Mg4Ir2CuGe (P-6m2) | ML-r²SCAN | atomisation energy per atom including spin-orbit effects 3.75 eV per atom
YAgGeSe3 (Cmcm) | ML-r²SCAN | atomisation energy per atom including spin-orbit effects 3.94 eV per atom